# Properties predicted by machine learning for real and hypothetical materials

1. MgSbZn (space group C2), vacancy on the Sb sublattice: ML-r2SCAN+rVV10 with HSE06 band edges (remark: further charges may be stable) transition level above valence band (+1/0) 0.40 eV
2. TaLi3S4 (space group P-43m), Ta on the Li site: ML-DFT-HSE06 (remark: further charges may be stable) transition level above valence band (+1/0) 2.33 eV
3. SnZrO4 (space group P3121), interstitial O: ML-r2SCAN with HSE06 band edges (remark: further charges may be stable) transition level above valence band (+1/0) 1.34 eV
4. Ga2GeSe (space group I-42d), Ge on the Ga site: ML-DFT-HSE06 (remark: further charges may be stable) transition level above valence band (+1/0) 1.17 eV
5. Mg3MoN4 (space group P1), N vacancy: ML-DD-RSH-CAM (remark: further charges may be stable) transition level above valence band (+1/0) 3.02 eV
6. AlGa2N3 (space group Imm2), Ga-site Si: ML-DD-RSH-CAM (remark: further charges may be stable) transition level above valence band (+1/0) 4.31 eV
7. MgSb2O4 (space group P4_2/mbc), Mg-site Ti: ML-r2SCAN with HSE06 band edges (remark: further charges may be stable) transition level above valence band (+1/0) 2.98 eV
8. BaNbSbO6 (space group P-31c), Eu on Ba's site: ML-DFT-HSE06 (remark: further charges may be stable) transition level above valence band (+1/0) 2.54 eV
9. strontium monotelluride (space group Fm-3m), Te self-interstitial: ML-r2SCAN+rVV10 with HSE06 band edges (remark: further charges may be stable) transition level above valence band (+1/0) 0.28 eV
10. BeS (space group P3m1), interstitial Be: ML-DFT-HSE06 (remark: further charges may be stable) transition level above valence band (+1/0) 3.24 eV
11. rhodium diphosphide (space group P2_1/c), P-site Sc: ML-r2SCAN with HSE06 band edges (remark: further charges may be stable) transition level above valence band (+1/0) 0.28 eV
12. Sr2InSbSe5 (space group Cmc21), interstitial In: ML-DFT-HSE06 (remark: further charges may be stable) transition level above valence band (+1/0) 1.48 eV
13. GaTb4SbS9 (space group Aea2), Ga self-interstitial: ML-r2SCAN+rVV10 with HSE06 band edges (remark: further charges may be stable; 4f levels left out) transition level above valence band (+1/0) 2.34 eV
14. Be3TeS2 (space group Fdd2), Cl on S's site: ML-DFT-HSE06 (remark: further charges may be stable) transition level above valence band (+1/0) 3.05 eV
15. Cu2HgIn2S5 (space group Cm), La on Hg's site: ML-DFT-HSE06 (remark: further charges may be stable) transition level above valence band (+1/0) 0.71 eV
16. Sr2BaO3 (space group P-3m1), Sr-site Ni: ML-r2SCAN with HSE06 band edges (remark: further charges may be stable) transition level above valence band (+1/0) 0.89 eV